Estimated by a model fitted to DFT

P63/mmc Ti2GaC(0001) on R-3 Ba2BiSbO6(10-11)
functional: ML-estimated r2SCAN+rVV10
remark: this method failed a lab check: work of separation
interface separation energy: 4.2 J m⁻²

Fm-3m Ag(100) on P63/mmc K3As(10-10)
functional: ML-estimated r2SCAN+rVV10
remark: this method failed a lab check: work of separation
interface separation energy: 0.6 J m⁻²

Fm-3m ScSe(100)/P63/mmc CuS(0001) interface
functional: ML-estimated r2SCAN+rVV10
interface separation energy: 1.9 J m⁻²

P63/mmc MoTe2(0001)/Immm K2PtS2(011) interface
functional: ML-estimated r2SCAN+rVV10
interface separation energy: 0.3 J m⁻²

P4132 Ta3Al2C(100)/P42/nmc HfO2(100) interface
functional: ML-estimated r2SCAN+rVV10
remark: this method failed a lab check: work of separation
interface separation energy: 2.1 J m⁻²

P6/mmm NbAu2(11-20)/Pcca BiGaO3(001) interface
functional: ML-estimated r2SCAN+rVV10
remark: this method failed a lab check: work of separation
interface separation energy: 1.3 J m⁻²

Pm-3m FeNi3(110)/R-3m TlBiS2(10-14) interface
functional: ML-estimated r2SCAN+rVV10
remark: this method failed a lab check: work of separation
interface separation energy: 2.6 J m⁻²

P63/mmc AlTi4N3(0001)/Pm-3m YbIn(111) interface
functional: ML-estimated r2SCAN+rVV10
interface separation energy: 3 J m⁻²

P-3m1 HfS2(0001)/Fm-3m NaI(110) interface
functional: ML-estimated r2SCAN+rVV10
interface separation energy: 0.2 J m⁻²

R-3m NaTlO2(10-14)/F-43m GaAs(110) interface
functional: ML-estimated r2SCAN+rVV10
interface separation energy: 0.5 J m⁻²

Pnma Sr3GeO(100)/F-43m ZnSe(110) interface
functional: ML-estimated r2SCAN+rVV10
interface separation energy: 1.2 J m⁻²

Pm-3m LaPd3(111)/P63/mmc Al5C3N(0001) interface
functional: ML-estimated r2SCAN+rVV10
remark: this method failed a lab check: work of separation
interface separation energy: 1.5 J m⁻²

P6/mmm ThIr5(11-21)/P63/mmc NbSe2(0001) interface
functional: ML-estimated r2SCAN+rVV10
interface separation energy: 2.2 J m⁻²

P6/mmm YB2(10-11)/Pm-3m ErMg(110) interface
functional: ML-estimated r2SCAN+rVV10
interface separation energy: 2.3 J m⁻²

F-43m TiNiSn(100) on I-4 Cu2ZnGeTe4(001)
functional: ML-estimated r2SCAN+rVV10
interface separation energy: 2.5 J m⁻²

Fm-3m GeTe(100)/P63/mmc BN(0001) interface
functional: ML-estimated r2SCAN+rVV10
interface separation energy: 0.3 J m⁻²